Estimates, from a fitted model

Property summary for BaMgO$_{6}$Ti$_{2}$ (No. 15): ML-estimated energy gap, 3.36 eV.

Property summary for CrNaO$_{7}$V$_{2}$: ML-estimated energy gap, 1.97 eV.

Property summary for Cu$_{2}$Zn$_{0.6}$Cd$_{0.4}$SnS$_{4}$: ML-estimated energy gap, 1.29 eV.

Property summary for B$_{4}$H$_{10}$HgOS: ML-estimated energy gap, 4.15 eV.

Property summary for Tl$_{0.25}$Cs$_{0.75}$CrS$_{2}$: ML-estimated energy gap, 0.72 eV.

Property summary for BiIn$_{3}$S$_{6}$: ML-estimated energy gap, 1.38 eV.

Property summary for OsSbV: ML-estimated energy gap, 0.17 eV.

Property summary for GaI$_{9}$P$_{1.2}$V$_{0.8}$: ML-estimated energy gap, 2.11 eV.

Property summary for Na$_{0.2}$Rb$_{1.8}$HgF$_{4}$ (No. 139): ML-estimated energy gap, 5.03 eV.

Property summary for BaCrPd2SO10: ML-estimated energy gap, 1.31 eV.

Property summary for Bi$_{2}$BrLuO$_{6}$Zr: ML-estimated energy gap, 3.18 eV.

Property summary for Tl2MoO6: ML-estimated energy gap, 3.56 eV.

Property summary for Al$_{0.73}$Ga$_{0.27}$P: ML-estimated energy gap, 2.03 eV.

Property summary for Lu$_{0.75}$NaYb$_{0.25}$O$_{2}$: ML-estimated energy gap, 4.49 eV.

Property summary for Nb$_{3}$BaO$_{0.6}$S$_{5.4}$: ML-estimated energy gap, 0.41 eV.

Property summary for Cd$_{0.97}$Ni$_{0.03}$S: ML-estimated energy gap, 2.68 eV.